NaSr3OsO6 (R-3c, no. 167) by ML-DFT-r2SCAN → μ0M 0.000 T
Mg4Ge3SbAu16 (P-4m2, no. 115) by ML-DFT-r2SCAN → C33 140 GPa
Mg2Al2SeGa3 (C2, no. 5) by ML-DFT-r2SCAN → maximum shear piezoelectric coefficient d 11.4 pC/N
CsCaCrCl6 (P312, no. 149) by ML-r2SCAN+U+rVV10 → electron mass m* in the basal (ab) plane 18.0 m0